Estimated by a model fitted to DFT

When W on Hf's site next to interstitial Cu in HfO2 (Pca21) is calculated with surrogate HSE06 hybrid DFT (remark: shallow levels aren't counted), the transition level (+4/+3) above Ev is 1.76 eV.
We ran ML-estimated HSE06 hybrid DFT on a magnesium-on-gallium substitution next to a calcium-on-gallium substitution in beta-Ga2O3 (C2/m) (remark: shallow levels aren't counted) and found that its double acceptor level (−1/−2) above Ev is 1.47 eV.
We ran ML-estimated HSE06 hybrid DFT on a zinc-on-aluminum substitution next to a silicon-on-oxygen substitution in alpha-Al2O3 (R-3c) (remark: shallow levels aren't counted) and found that its transition level (+3/+1) above Ev is 3.12 eV.
We ran ML-estimated HSE06 hybrid DFT on an interstitial iron atom next to a sodium-on-tungsten substitution in 2H-WSe2 (remark: shallow levels aren't counted) and found that its acceptor level (0/−1) above Ev is 0.41 eV.
We ran estimated HSE06 hybrid DFT on In on Mo's site next to Li on Mo's site in 2H-MoS2 (P63/mmc) (remark: shallow levels aren't counted) and found that its double acceptor level (−1/−2) above Ev is 0.45 eV.
When a sodium-on-silicon substitution next to a calcium-on-silicon substitution in alpha-quartz SiO2 is calculated with estimated HSE06 hybrid DFT (remark: shallow levels aren't counted), the transition level (−3/−4) above Ev is 4.93 eV.
We ran ML-HSE06 hybrid DFT on a beryllium substitutional next to a beryllium substitutional in diamond (C) (remark: shallow levels aren't counted) and found that its donor level (+1/0) above Ev is 0.2 eV.
When N on O's site next to interstitial Mn in monoclinic ZrO2 (P21/c) is calculated with surrogate HSE06 hybrid DFT (remark: shallow levels aren't counted), the double donor level (+2/+1) above Ev is 2.45 eV.
When Hf on C's site next to P on C's site in 4H-SiC (P63mc) is calculated with estimated HSE06 hybrid DFT (remark: shallow levels aren't counted), the triple donor level (+3/+2) above Ev is 0.48 eV.
When an interstitial hydrogen atom next to an iodine-on-nitrogen substitution in β-Si3N4 is calculated with estimated HSE06 hybrid DFT (remark: shallow levels aren't counted), the transition level (+3/+1) above Ev is 1.59 eV.
We ran ML-estimated HSE06 hybrid DFT on an interstitial manganese atom next to an interstitial hydrogen atom in Si (remark: shallow levels aren't counted) and found that its donor level (+1/0) above Ev is 0.67 eV.
We ran ML-estimated HSE06 hybrid DFT on a vacant boron site next to a sodium-on-boron substitution in c-BN (remark: shallow levels aren't counted) and found that its transition level (−3/−4) above Ev is 4.06 eV.